Approximate values: calculated results with some random noise added.

[approximate r2SCAN+rVV10 with HSE06 band edges] The CBO (CaI2 − MoSe2) for a bilayer with CaI2 on top of MoSe2 is 1.84 eV.
With exchange and correlation described by approximate r2SCAN with HSE06 band edges, the φ_Bn for Rh3Se8 on 6H-SiC(000-1) (remark: this method failed its lab check) is 1.80 eV.
For a-Ni0.50Si0.50/Si (contact sample 3, dopant: Se_Si, plane 1, site 1, NN: 4 Si), the dopant segregation energy referenced to the bulk at the approximate HSE06 (Ansatz, unrelaxed) level of theory is about -1.80 eV.
The approximate HSE prediction for the binding energy E_b (positive if bound) for neutral pair from neutral constituents of F on O's site next to La on Hf's site in HfZrO4 (Pc, an ordered alloy) is 4.69 eV.
If approximate r²SCAN is used for vacancy-assisted diffusion of substitutional gold on molybdenum sites in bcc Mo (Im-3m), the resulting formation energy of a vacancy is 3.0 eV.
Within approximate r²SCAN, the energy to transfer the dopant from the GaAs interior to the interface for the Bi-on-As or Bi-on-P substitutional defect at the interface of In0.5Ga0.5P on (001) GaAs (impurity sheet density 0.78×10¹⁴ cm⁻²) comes to 0.04 eV.
